ML-r²SCAN+rVV10 with HSE06 band edges gives tetragonal MoSi₂(001)/tetragonal MgF₂(110) (remark: this method failed a lab check) a ΦBn of 2.61 eV.

ML-r²SCAN+rVV10 with HSE06 band edges predicts that P63/mmc Pm(0001) on I41/a BaMoO4(001) (remark: this method failed a lab check; 4f levels left out) has a ΦBn of 0.56 eV.